Calculated results with some random noise added

| formula | space group | system | functional | remark | Eb (Ca_{Hf}⁰ + Lu_{Hf}⁰ ⇌ (Ca_{Hf}-Lu_{Hf})⁰, positive if bound) [eV] |
|---|---|---|---|---|---|
| monoclinic HfO2 | P21/c, monoclinic | complex of a Lu substitutional on Hf and a Ca substitutional on Hf | approximate HSE06 | the host may rearrange around Ca_Hf–Lu_Hf(0); the host may rearrange around Ca_Hf(0) | 1.11 |